# Approximate values from a learned model for real and hypothetical materials (not first-principles results)

Calculations on NiAl(110) on NaTaO3(001) (orthorhombic perovskite structure) with ML-r2SCAN+rVV10 with HSE06 band edges yield a Schottky barrier height for electrons of 0.09 eV.